Surrogate-model predictions (not first-principles results)

According to an ML model of the study of a defect (r²SCAN, against HSE06's band edges), interstitial H in SiO2 [P3221] (remark: further charges may be stable) has a defect formation energy for a midgap Fermi level, minimized over the allowed atomic chemical potentials of 1.90 eV.

At the ML-r²SCAN+rVV10 with HSE06 band edges level, Co on Cd's site in MgCd3S4 [P-43m] (in the growth that favours it most) (remark: further charges may be stable) shows a formation energy with the Fermi level at midgap of 0.24 eV.

At the ML model of the study of a defect (r²SCAN, against HSE06's band edges) level, Zn on the Cu site in Cu$_3$PSe$_2$S$_2$ [Pmn2$_1$, #31] (remark: further charges may be stable) shows a defect formation energy for a midgap Fermi level, minimized over the allowed atomic chemical potentials of 1.05 eV.

According to ML-r²SCAN+rVV10 with HSE06 band edges, a Be-on-Sn antisite defect in Be$_2$SnSe$_4$ (beryllium tin selenide) [I$\bar{4}$, #82] (defect formation energy minimized over growth conditions) (remark: further charges may be stable) has a formation energy with the Fermi level at midgap of 1.12 eV.

At the ML model of the study of a defect (r²SCAN+rVV10, against HSE06's band edges) level, F on the As site in tetraarsenic tetrasulfide (As$_4$S$_4$) [P2$_1$/c, #14] (remark: further charges may be stable) shows a defect formation energy for a midgap Fermi level, minimized over the allowed atomic chemical potentials of 1.18 eV.

At the ML-r²SCAN with HSE06 band edges level, a Ba-on-Fe antisite defect in BaFe$_2$B$_4$O$_{10}$ [P2$_1$/c, #14] (defect formation energy minimized over growth conditions) (remark: further charges may be stable) shows a formation energy with the Fermi level at midgap of 4.60 eV.

According to an ML model of the study of a defect (r²SCAN+rVV10, against HSE06's band edges), As on the S site in Ag$_2$CdSiSe$_3$S [Cm, #8] (remark: further charges may be stable) has a defect formation energy for a midgap Fermi level, minimized over the allowed atomic chemical potentials of 0.78 eV.

At the ML-r²SCAN+rVV10 with HSE06 band edges level, a vacant Se site in Cd$_2$SSe [I$\bar{4}$2d, #122] (defect formation energy minimized over growth conditions) (remark: further charges may be stable) shows a formation energy with the Fermi level at midgap of 1.14 eV.

According to ML-r²SCAN with HSE06 band edges, Ce on Sc's site in Sc2S3 [Fddd] (in the growth that favours it most) (remark: further charges may be stable) has a formation energy with the Fermi level at midgap of 0.55 eV.

According to ML-r²SCAN+rVV10 with HSE06 band edges, a vacant Sb site in HgGa$_4$Sb$_4$S [R3m, #160] (defect formation energy minimized over growth conditions) (remark: further charges may be stable) has a formation energy with the Fermi level at midgap of 1.75 eV.

According to ML-r²SCAN+rVV10 with HSE06 band edges, Al on the Mg site in MgCd$_2$ZnTe$_4$ (magnesium cadmium zinc telluride) [I$\bar{4}$, #82] (defect formation energy minimized over growth conditions) (remark: further charges may be stable) has a formation energy with the Fermi level at midgap of -0.06 eV.

According to ML-r²SCAN+rVV10 with HSE06 band edges, N on the S site in Fe(CO$_3$)(SO$_4$) [P$\bar{1}$, #2] (defect formation energy minimized over growth conditions) (remark: further charges may be stable) has a formation energy with the Fermi level at midgap of 3.37 eV.